According to ML-r²SCAN+rVV10, hexagonal AuSn(10-10)/rhombohedral Ba2PCl(01-12) (remark: this method failed a lab check) has a work of separation W_sep of 0.8 J/m^2.